About these data: all values are estimated by a machine-learned model of the named method and are neither calculated nor measured. Some random noise has been added.

Note that the ML-estimated HSE06 pairing energy (isolated neutral defects minus neutral pair, positive if bound) for the Nb_Hf substitutional defect as a nearest neighbour of an interstitial Au atom in monoclinic HfO2 is 3.2 eV.
The ML-estimated HSE06 number for the neutral binding energy (referenced to the two isolated neutral defects, positive if pairing is favoured) of substitutional F on the S site in the first coordination shell of the Na_W substitutional defect in bulk 2H-WS2 is 2.77 eV.
Method: ML-estimated r2SCAN; property: segregation energy (dopant energy at the best interface site minus that inside the semiconductor); structure: an extra Hf atom between lattice sites at the junction of Nb and Si(001) (remark: an idealized interface); value: -2.5 eV.
With the ML-estimated r2SCAN functional, the minimum segregation energy (interface minus semiconductor interior, at the most favourable site) for the Rh/SiGe(001) interface with a single H interstitial (remark: an idealized interface) works out to -0.8 eV.
ML-estimated HSE06 | a complex of S at an interstitial site and Pt on the Si sublattice at nearest-neighbour separation in SiGe, ordered as zinc blende (the real alloy is random) (remark: all defects neutral) | defect-defect binding energy | 0.55 eV
Here the dopant segregation energy (positive if the dopant prefers the semiconductor interior to every interface site) for the Pd interstitial at the plane of contact between Sr and Ge(001) (remark: an idealized interface) is given by ML-estimated r2SCAN as -2.5 eV.
Next is Ag(111) on α-MoB-type WB(112) with 10.4 atoms/nm² of Zr trapped beneath the film (remark: this method has passed no lab check, and failed one on pairs that react), where ML-estimated r2SCAN+rVV10 puts the relaxed separation work at 3.0 J/m2.
